A fitted model's guesses for possibly hypothetical materials (not simulated directly)

compound	space group	system	functional	remark	result
Zn5As2S10	P222	-	ML-r2SCAN+rVV10	-	κL (avg., isotopically pure, 300 K, r2SCAN-BTE) 4.2 W/mK
BiHf3Si3BO16	P-4m2	-	ML-r2SCAN+rVV10	-	electron effective mass 0.59 m_0
fcc Nb	-	single copper impurity atom	ML-r2SCAN	-	solution enthalpy referenced to the pure solute element 0.49 eV
amorphous Mo-Cu-La alloy (34 at.% Cu and 20 at.% La, balance Mo)	-	-	ML-r2SCAN	a learned potential made the glass; the modulus is about 15% above a fully relaxed glass's	Young's modulus E 68 GPa
Y3NiAlS7	P63	(10-10) surface, from the bulk band edges	ML-HSE06	-	ionization potential (IP) 6.51 eV
KCu3S2	P-3m1, #164	-	ML-HSE06	-	estimated band gap 2.46 eV
Pnma BaCu2Se2(101) on F-43m YNiBi(110), fit 2	-	-	ML-r2SCAN+rVV10 with HSE06 band edges	-	valence band step from YNiBi to BaCu2Se2 -1.03 eV
titanium silicon carbide/Ga2AsSb (001) interface	-	-	ML-r2SCAN with HSE06 band edges	this method failed a lab check	n-type SBH 0.01 eV
ZrCoAl5	P4/mmm, #123	-	ML-r2SCAN	-	resistivity ρ at 300 K 12.1 uOhm cm
BaMnIO6	P312, #149	-	ML-r2SCAN	-	electron effective mass 4.0 m_0
ordered Tl2Te1.5S1.5	P321, #150	-	ML-r2SCAN+rVV10	-	κL (avg., isotopically pure, 300 K, r2SCAN-BTE) 0.34 W/mK
monoclinic BaSi2O5	-	nitrogen atom occupying an oxygen lattice site (N_{O}), in the growth regime where the defect forms most readily	ML-r2SCAN with HSE06 band edges	further charges may be stable	defect formation energy with EF halfway between the VBM and CBM 1.99 eV
AgMg2AuO4	P-6m2	-	ML-r2SCAN+U	-	estimated band gap 1.19 eV
Au2SnSiS4	P3121	-	ML-r2SCANh	-	εs 19.3
Rh on F-terminated diamond(001)	-	-	ML-r2SCAN	-	energy per unit interface area -1.65 J/m^2
amorphous W28Sb19Te53	-	-	ML-r2SCAN+rVV10	a learned potential made the glass	Young's modulus E 36.5 GPa
orthorhombic Y3GaO6 (110)/rhombohedral gallium oxide (01-12)	-	-	ML-r2SCAN+rVV10	this method failed a lab check	interfacial work of separation 1.71 J/m^2
PdCu3/germanium (001) interface	-	-	ML-r2SCAN with HSE06 band edges	this method failed a lab check	n-type SBH 0.58 eV
monolayer ZrSe2 on TaN(110)	-	-	ML-r2SCAN+rVV10	-	energy per unit area to separate the interface into unrelaxed slabs 1.82 J/m^2
silver niobate/NaNbxSb1−xO3 (x = 0.5) heterostructure on BaTiO3(001)	-	-	an ML model of a dielectric-dependent hybrid + spin-orbit coupling	this method failed a lab check	valence band step from NaNb0.5Sb0.5O3 to AgNbO3 1.08 eV
film of rhombohedral sodium bifluoride (11-20) on orthorhombic ScAlN2 (010) [wurtzite (10-10)]	-	-	ML-r2SCAN+rVV10 with HSE06 band edges	-	valence band step from ScAlN2 to NaHF2 -5.80 eV
amorphous SiO2/HfO2 with an oxide layer of 75% Yb and 25% Sn	-	-	ML-r2SCAN	a learned potential made the glass; this method failed a lab check; the HfO2 is largely crystalline	Vth change -0.196 V
ThRe2Ga10	Cmcm, #63	(010) facet	ML-r2SCAN	-	WF 4.38 eV
Sc3W on amorphous HfO2	-	-	ML-r2SCAN	a learned potential made the glass	work per unit area to separate the interface without relaxation 3.95 J/m^2